| Formula | Space group | Case | Method | Remark | Result |
|---|---|---|---|---|---|
| thoreaulite (SnTa2O6) | - | tin vacancy diffusion, ion charge: 2, path: the easiest | ML-HSE06 on a learned potential's paths | - | migration barrier E_m 1.44 eV |
| HfZrNbTiOx glass (Hf:Zr:Nb:Ti = 52:25:14:9) | - | - | ML-r2SCAN | a learned potential made the glass | DC dielectric constant 21.5 |
| YSc2Ta3Fe2 | P4/mmm | - | ML-r2SCAN | - | bulk modulus B_0 95 GPa |
| KLaSc6Au8Y8 (10-11) surface | P3, #143 | - | ML-r2SCAN | - | surface energy γ 1.01 J/m2 |
| Ag | Fm-3m, #225 | Sc at infinite dilution | ML-r2SCAN | - | dissolution energy from the elemental solute -0.50 eV |
| Os (10-10) contact to ML GeS | - | - | ML-r²SCAN+rVV10 | - | work of separation without relaxation 3.54 J/m2 |
| Sc4Zr5C8 | P-1, #2 | - | ML-r2SCAN | - | bulk modulus B_0 169 GPa |
| AgGaS2 (101) with a Pt3Si (110) overlayer | - | - | ML-r²SCAN+rVV10 | this method failed a lab check | separation work 1.60 J/m2 |
| LaSiZrOx glass (La:Si:Zr = 63:27:10) | - | - | ML-r²SCAN+rVV10 | a learned potential made the glass | Young's modulus 83 GPa |
| BL AgCN2H3 | - | - | ML-r²SCAN+rVV10 | this method failed a lab check | interfacial work of separation 0.357 J/m2 |
| RhSn/c-BN (001) interface | - | - | ML-r2SCAN | - | interface energy E_int 4.82 J/m2 |
| In0.3125Ga0.6875Sb/AlAs0.25Sb0.75 on InAs(110) | - | - | ML-HSE06 with spin–orbit coupling | this method failed a lab check | conduction-band offset (AlAs0.25Sb0.75 minus In0.3125Ga0.6875Sb) 0.40 eV |
| Fr7Rb15RaAs8 | P-3m1, #164 | - | ML-r2SCAN | - | m_h* 2.40 m_0 |
| Fe3Si4As2O18 | Cmc2_1, #36 | at 300 K | ML-r²SCAN+U | - | lattice thermal conductivity κ_pure of isotopically pure material 4.6 W/mK |
| TiIrCuSn | F-43m, #216 | magnesium dopant on an iridium site, in the growth that favours it most | ML-r²SCAN+rVV10 with HSE06 band edges | further charges may be stable | ΔH_f (E_F = E_VBM + E_g/2) 1.72 eV |
| MgIrCd2 (001) surface | Cmcm, #63 | - | ML-r2SCAN | - | workfunction 4.04 eV |
| In5AsP4 | I-4, #82 | - | ML-HSE06 | - | estimated energy band gap 1.21 eV |
| Cu2CoGeTe4 | I-42m, #121 | - | ML-HSE06 | - | estimated energy band gap 0.63 eV |
| LiAgB2Se6 | Pnma | - | ML-r²SCAN+rVV10 | - | bulk modulus B_0 32.0 GPa |
| Ti2V4Ni9As3Pt18 | Fdd2 | - | ML-r2SCAN | - | modulus of rigidity (G) 84 GPa |
| CuAu14Al | Amm2, #38 | - | ML-r2SCAN | - | formation energy per atom -0.05 eV atom⁻¹ |
| Fe2CeI8 | C2/m | - | ML-r²SCAN+U+rVV10 | - | average electron effective mass 18.0 m_0 |
| amorphous Sn87In13 oxide | - | - | ML-r²SCAN with HSE06's shift | a learned potential made the glass; this method failed a lab check | estimated optical band gap (Tauc) 2.14 eV |
| La2ZrTaO | P4/mmm | - | ML-r2SCAN | - | formation energy per atom -1.06 eV atom⁻¹ |
| CaPtCu2 | Cmcm, #63 | - | an ML model of the bands' velocities (r²SCAN, with PBEsol's spin-orbit correction) | - | unscreened plasma frequency ω_p from the r²SCAN functional 4.35 eV |
| Al-Si-Ta-O-N glass (cation ratio Al:Si:Ta = 38:35:27, N/(N+O) = 0.34) | - | - | an ML model of a learned potential | - | dens. 4.53 g cm⁻³ |
| Mg4V4CrO16 | Cm, #8 | - | ML-HSE06 | - | optical dielectric constant 4.01 |
| BaSn2P2 | P4_2mc, #105 | at 300 K | ML-r2SCAN | - | lattice thermal conductivity κ_pure of isotopically pure material 1.51 W/mK |
| CuZnGaSe3 (011) surface | C222_1, #20 | - | ML-r²SCAN+rVV10 | - | E_vac − E_VBM 5.32 eV |
| ZrTi2PdS6 | R-3, #148 | - | ML-r2SCAN | - | plasma frequency ω_p 0.89 eV |
| TaMg2 | Fd-3m, #227 | - | ML-r2SCAN | - | modulus of rigidity (G) 52 GPa |
| Bi (0001)–MoSi-terminated Mo3Si (001) interface | - | - | ML-r²SCAN+rVV10 | this method failed a lab check | ideal work of separation (W_sep) 1.58 J/m2 |